Ca2Cs3Cl2F5 (space group I4/mmm) by ML-r2SCAN meta-GGA → electron band mass 0.48 m₀
Sn (100)–single-layer antimonene interface by ML-r2SCAN+rVV10 with HSE06 band edges (remark: this method failed a lab check) → electron Schottky barrier 0.74 eV
CoSi (001)/AgMg (110) interface by ML-r2SCAN+rVV10 (remark: this method failed a lab check) → work of separation W_sep 2.32 J/m2
TlAlK6F12 (space group P-3m1) by ML-r2SCAN+rVV10 → electron band mass 1.19 m₀